Estimated by a model fitted to DFT

compound	theory	remark	work of separation [J/m²]
tetragonal Ta₂Ni(110)/layered LiNbO₂(0001)	ML-predicted r2SCAN+rVV10	this method failed a lab check: work of separation	1.5
hexagonal Mg(0001)/tetragonal Ti₅Se₄(110)	ML-predicted r2SCAN+rVV10	-	0.8
cubic Ir(111)/cubic Ba₃SnO(111)	ML-predicted r2SCAN+rVV10	-	2.8
cubic YZn(100)/cubic ZrO₂(110)	ML-predicted r2SCAN+rVV10	this method failed a lab check: work of separation	2.4
cubic ErSb(100)/orthorhombic ZrGe₂(010)	ML-predicted r2SCAN+rVV10	-	1.7
tetragonal LuVO₄(100)/tetragonal Zr₃GeO₈(101)	ML-predicted r2SCAN+rVV10	-	1.2
P63/mmc Na3As(0001) on F-43m AlSb(110)	ML-predicted r2SCAN+rVV10	-	0.4
face-centered cubic Pd(100)/tetragonal Cu₂CdSiTe₄(001)	ML-predicted r2SCAN+rVV10	this method failed a lab check: work of separation	2.2